Compound, Functional, Remark, Estimated Tauc band gap [eV]
glassy titanium gallium oxynitride (Ti0.89Ga0.11O0.952N0.662), ML-r²SCAN with HSE06's shift, a learned potential made the glass; this method failed a lab check, 3.00
glassy Al0.34Zr0.33Ge0.33O1.83, ML-r²SCAN with HSE06's shift, a learned potential made the glass; this method failed a lab check, 5.25
glassy Y0.43Ca0.4S0.17, ML-r²SCAN with HSE06's shift, a learned potential made the glass; this method failed a lab check, 2.42
glassy strontium lanthanum silicon oxynitride (Sr0.39La0.34Si0.27O0.926N0.343), ML-r²SCAN with HSE06's shift, a learned potential made the glass; this method failed a lab check, 3.51